Values estimated by a neural network for possibly hypothetical materials:

With ML-r²SCAN, we obtain for Mn$_{15}$Co$_2$La$_2$ [#166] a resistivity–mean free path product (ρλ) of 39.2 ×10⁻¹⁶ Ω m².
With ML-r²SCAN, we obtain for HfNi3Ge2 [P63/mmc] a resistivity–mean free path product (ρλ) of 13.7 ×10⁻¹⁶ Ω m².
With ML-r²SCAN, we obtain for AlFe$_8$I$_2$ [#166] a resistivity–mean free path product (ρλ) of 23.6 ×10⁻¹⁶ Ω m².
Calculations on BiAlLa [#194] with ML-r2SCAN+rVV10 yield a resistivity–mean free path product (ρλ) of 32.0 ×10⁻¹⁶ Ω m².
Calculations on MoV$_3$S$_8$ [#8] with ML-r2SCAN+rVV10 yield a resistivity–mean free path product (ρλ) of 233 ×10⁻¹⁶ Ω m².
Calculations on Al$_2$Zn$_3$Ba [#63] with ML-r²SCAN yield a resistivity–mean free path product (ρλ) of 25.0 ×10⁻¹⁶ Ω m².
With ML-r²SCAN, we obtain for SmMgV3GeC3 [I4/mmm] a resistivity–mean free path product (ρλ) of 23.5 ×10⁻¹⁶ Ω m².
Calculations on Au$_2$Bi$_6$AgCaO$_3$ [#14] with ML-r²SCAN yield a resistivity–mean free path product (ρλ) of 47.4 ×10⁻¹⁶ Ω m².
Calculations on Li$_6$CaAs$_2$ [#123] with ML-r²SCAN yield a resistivity–mean free path product (ρλ) of 41.5 ×10⁻¹⁶ Ω m².
Calculations on Rh$_2$V$_{16}$Al$_3$Mn$_3$ [#65] with ML-r²SCAN yield a resistivity–mean free path product (ρλ) of 17.0 ×10⁻¹⁶ Ω m².
Calculations on Co10As4Mg3 [I4/mmm] with ML-r2SCAN+rVV10 yield a resistivity–mean free path product (ρλ) of 20.6 ×10⁻¹⁶ Ω m².
Calculations on NiVP [#62] with ML-r²SCAN yield a resistivity–mean free path product (ρλ) of 55.8 ×10⁻¹⁶ Ω m².
Calculations on Ti2In8SnIr2 [C2/m] with ML-r²SCAN yield a resistivity–mean free path product (ρλ) of 25.0 ×10⁻¹⁶ Ω m².
Calculations on Rh$_5$Au$_7$Sc [#44] with ML-r²SCAN yield a resistivity–mean free path product (ρλ) of 15.2 ×10⁻¹⁶ Ω m².
Calculations on AlZn$_2$Mn [#162] with ML-r²SCAN yield a resistivity–mean free path product (ρλ) of 12.2 ×10⁻¹⁶ Ω m².
With ML-r²SCAN, we obtain for Cu$_3$TiZr$_4$ [#166] a resistivity–mean free path product (ρλ) of 18.9 ×10⁻¹⁶ Ω m².
Calculations on Zr2MgIr3In4 [P-4m2] with ML-r²SCAN yield a resistivity–mean free path product (ρλ) of 19.5 ×10⁻¹⁶ Ω m².
With ML-r²SCAN, we obtain for Mn$_8$Rh$_3$Nb [#156] a resistivity–mean free path product (ρλ) of 37.1 ×10⁻¹⁶ Ω m².
Calculations on Mg3Ru10RhF3 [Cmcm] with ML-r²SCAN yield a resistivity–mean free path product (ρλ) of 15.1 ×10⁻¹⁶ Ω m².
Calculations on Ga$_3$IrMg$_4$ [#25] with ML-r²SCAN yield a resistivity–mean free path product (ρλ) of 15.2 ×10⁻¹⁶ Ω m².
With ML-r²SCAN, we obtain for RhPt$_2$Hf$_2$ [#139] a resistivity–mean free path product (ρλ) of 12.7 ×10⁻¹⁶ Ω m².
With ML-r²SCAN, we obtain for InAg$_2$Au [#99] a resistivity–mean free path product (ρλ) of 10.3 ×10⁻¹⁶ Ω m².
With ML-r²SCAN, we obtain for Al$_3$Pd$_4$Ti [#147] a resistivity–mean free path product (ρλ) of 20.6 ×10⁻¹⁶ Ω m².
With ML-r²SCAN, we obtain for Au$_2$Ru$_9$Sr [#141] a resistivity–mean free path product (ρλ) of 13.7 ×10⁻¹⁶ Ω m².